| Formula | Symmetry | Functional | Result |
|---|---|---|---|
| La6AlTe2 | P-6 | ML-r2SCAN+rVV10 | plasma frequency 1.68 eV |
| tetragonal Sr2FeMn4Hf3 intermetallic | P-4m2 | ML-DFT (r2SCAN) | plasma frequency 1.94 eV |
| tetragonal BaGa2Mg6O3Pd42 | I4mm | ML-DFT (r2SCAN) | plasma frequency 2.72 eV |
| rhombohedral Pt2Co3Al intermetallic | R-3m | ML-DFT (r2SCAN) | plasma frequency 5.20 eV |
| orthorhombic Y2GaIn2 intermetallic | Amm2 | ML-DFT (r2SCAN) | plasma frequency 3.40 eV |
| tetragonal Co4Nb4Cr intermetallic | I4/mmm | ML-DFT (r2SCAN) | plasma frequency 3.23 eV |
| tetragonal Ni2MnAl intermetallic | P4/mmm | ML-DFT (r2SCAN) | plasma frequency 5.64 eV |
| Al8Cu11Ni2SnPt | P-43m | ML-DFT (r2SCAN) | plasma frequency 5.91 eV |
| monoclinic Ba4Mg3Pt2 intermetallic | C2/m | ML-DFT (r2SCAN) | plasma frequency 2.37 eV |
| Ti5Bi6In | Immm | ML-DFT (r2SCAN) | plasma frequency 2.39 eV |
| triclinic Ga14Rh6Si3Sr8 | P-1 | ML-DFT (r2SCAN) | plasma frequency 2.34 eV |
| monoclinic Zn2Co2Cu2Ni19 intermetallic | P2/m | ML-DFT (r2SCAN) | plasma frequency 5.25 eV |
| CeCoSi2 | Cmcm | ML-DFT (r2SCAN) | plasma frequency 2.54 eV |
| cubic SrMn2Al5Co4 intermetallic | Pm-3m | ML-DFT (r2SCAN) | plasma frequency 2.97 eV |
| tetragonal La3Pt2 intermetallic | P4/mbm | ML-r2SCAN+rVV10, from the Fermi surface | mean plasma frequency 2.84 eV |
| tetragonal Nb2FePt intermetallic | P4/mmm | ML-DFT (r2SCAN) | plasma frequency 5.39 eV |
| orthorhombic Sr23Ca4Cu6Rh5 intermetallic | Pmmm | ML-DFT (r2SCAN) | plasma frequency 1.79 eV |
| monoclinic CoNi4Pt3 intermetallic | C2/m | ML-DFT (r2SCAN) | plasma frequency 5.71 eV |
| tetragonal Pt2ErAl intermetallic | P4/mmm | ML-DFT (r2SCAN) | plasma frequency 6.13 eV |
| tetragonal La3Ti2Mg2N4 (lanthanum titanium magnesium nitride) | I4/mmm | ML-DFT (r2SCAN) | plasma frequency 2.84 eV |
| orthorhombic La8N3P4Sc4Se5 | Pmn21 | ML-DFT (r2SCAN) | plasma frequency 1.92 eV |
| Ti2Ag2Zn | Immm | ML-DFT (r2SCAN) | plasma frequency 3.55 eV |
| trigonal Y3RhSc2 intermetallic | P-3m1 | ML-DFT (r2SCAN) | plasma frequency 2.06 eV |
| orthorhombic Ge3In12Pt11Rh | Pmmm | ML-DFT (r2SCAN) | plasma frequency 5.04 eV |